Surrogate-model predictions

formula; space group; system; theory; result
α-Al2O3; -; Cl on O's site next to Li on Al's site; ML-estimated HSE06; stabilization energy of the pair in Cl_O(+1) + Li_Al(-1) → Cl_O–Li_Al(0) 1.65 eV
molybdenite (MoS₂); P6₃/mmc, No. 194; complex of the O interstitial and the vanadium interstitial; ML-predicted DFT-HSE06; binding energy of the complex (Oᵢ⁰ + vanadiumᵢ²⁺ → (Oᵢ–vanadiumᵢ)²⁺, isolated defects minus complex) 0.26 eV
low quartz (SiO2); -; Be at a site normally held by Si with an extra K atom between lattice sites as its nearest neighbour; ML-estimated HSE06; neutral binding energy 7.33 eV
HfO2; Pca21; B on Hf's site next to Ta on Hf's site; estimated HSE06; energy gain upon B_Hf(+2) + Ta_Hf(+1) → B_Hf–Ta_Hf(+3) 0.18 eV
bulk hexagonal BN; -; C occupying one N site in the first coordination shell of P substituting for B; estimated HSE06; binding energy of the complex formed via C_N(-1) + P_B(+2) → C_N–P_B(+1) 3.62 eV
wurtzite GaN; -; substitutional Ge on the Ga site immediately neighbouring one Ba atom in place of a host Ga atom; ML-HSE06; binding energy of the pair in charge state 0 0.59 eV
zinc-blende GaAs; F-43m; complex of an interstitial Cr atom and one Cu atom in place of a host Ga atom at nearest-neighbour separation; ML-HSE06; binding energy (positive if they attract) (Cu_Ga(-1) + Cr_i(+1) → Cu_Ga–Cr_i(0)) 1.31 eV
rutile GeO2; P42/mnm; Fe_i defect with substitutional C on the O site as its nearest neighbour; ML-predicted HSE06; binding energy with the Fermi level at the valence band's top -3.12 eV
anatase TiO2; I41/amd; substitutional C on the Ti site with an extra Co atom between lattice sites as its nearest neighbour; surrogate HSE06; binding energy associated with C_Ti(0) + Co_i(+1) → C_Ti–Co_i(+1) 0.81 eV
rutile SnO2; P42/mnm; complex of iron on the tin site and niobium substituting for tin; ML-estimated HSE06; E_B (neutral) 0.23 eV
bixbyite In2O3; -; nearest-neighbour pair of Mg substituting for In and the Be interstitial; surrogate HSE06; defect-pair binding energy for Mg_In(-1) + Be_i(+2) → Mg_In–Be_i(+1) 1.3 eV
Hf0.5Zr0.5O2 in hafnia's polar orthorhombic form, with Hf and Zr in alternate (001) planes; -; La on Zr's site next to Lu on Hf's site; surrogate HSE06; complex binding energy, La_Zr(0) + Lu_Hf(0) → La_Zr–Lu_Hf(0) 0.78 eV
wurtzite AlN; P63mc; O_N-Cl_i pair; ML-estimated HSE06; binding energy (positive if they attract) (between neutral defects) 3.77 eV
4H-SiC; P63mc; Mn atom occupying a Si site paired with an extra, interstitial Li atom; surrogate HSE06; binding energy with pair and constituents neutral 2.73 eV
cubic InP; F-43m; complex of a Be_In substitution and interstitial Li; ML-estimated HSE06; neutral complex dissociation energy 1.76 eV
crystalline InGaZnO4, with Ga and Zn ordered in rows; -; Al on Ga's site next to interstitial Co; ML-HSE06; binding energy (positive if they attract) (Al_Ga(0) + Co_i(+3) → Al_Ga–Co_i(+3)) 0.06 eV